A fitted model's guesses for possibly hypothetical materials (not calculations)

Within ML-r2SCAN, a neutral Cu vacancy in WPd6Cu5 (Cmmm) (Cu-rich) is found to have an energy of formation of 1.07 eV.
The neutral point defect V_Nb in Nb2Al5 (P4/mbm, No. 127) (Nb-rich) was studied in ML-r2SCAN, where its energy of formation equals 2.11 eV.